Estimates, from a fitted model

# ML-estimated band gap E_g [eV]; ML-estimated volume per atom [Å³]; ML-estimated melting point [kelvins]
Sr₂As₀.₇₃Cr₁.₂₇Se₅ is 0.94 24.9 1231
HgBi₄S₈ is 1.11 24.9 1007
YRhO₃ is 1.83 11.33 2025
Hf3Co3Sb4 is 0.36 18.40 1764
LiNd(CO₃)₂ is 6.18 11.05 1205
KFeCu₆Ge₂S₁₀ is 1.40 19.49 1060
H₇C₅.₈₈SSe₀.₁₂O₄N₅ is 3.41 10.35 429
Rb₃ZrNi₃Cl₁₃ is 3.16 26.1 884